Br₁₂Cu₃Sr₂ (P-1); ML-HSE06; electronic permittivity 5.90
BrPS₂Zn₄ (Pbcm); ML-r²SCAN; electronic permittivity by r2SCAN 5.68